Estimates from a network trained on simulations for known or invented materials (not simulated directly)

| Crystal | Symmetry | Case | Method | Remark | Result |
|---|---|---|---|---|---|
| BiNi2AlO6 | Pnma | at 300 K | ML-r2SCAN+U | - | isotopically pure lattice thermal conductivity 8 W/(m K) |
| cadmium pyrovanadate (Cd₂V₂O₇) | #2 | cobalt substituting for vanadium (Co_{V}), at the allowed chemical potentials that minimize its formation energy | ML-r2SCAN with HSE06 band edges | further charges may be stable | ΔHf (EF = E_VBM + Eg/2) 2.6 eV |
| Mn₄Cr₄Co₆Sb₉ | #65 | - | ML-r2SCAN | - | predicted band gap 0.0 eV |
| Mg12Zn6Ga17Co6Cu12 | P-4m2 | - | ML-r2SCAN | - | bulk modulus 92 GPa |
| bilayer CaB2N2H10 | - | - | ML-r2SCAN+rVV10 | this method failed a lab check | separation energy per unit area 0.28 J/m2 |
| Mg2GaGeSiN5 | C2221 | - | ML-r2SCAN | - | bulk modulus 178 GPa |
| CuHg₂InS₄ | #31 | - | ML-r2SCAN | - | bulk modulus 64 GPa |
| Ag₂SbBr₅ | #5 | neutral missing bromine atom (v_{Br}), Br-rich | ML-r2SCAN+rVV10 | - | formation enthalpy 1.8 eV |